tetragonal HfN₂Sr (P4/nmm, no. 129), lithium substituting for strontium by ML-HSE06 (remark: further charges may be stable) -> (0/-) level's depth below the conduction band minimum 2.44 eV
hexagonal As₃KMgO₉ (P6̄c2, no. 188), magnesium antisite on the potassium site by ML-HSE06 (remark: further charges may be stable) -> (0/-) level's depth below the conduction band minimum 1.04 eV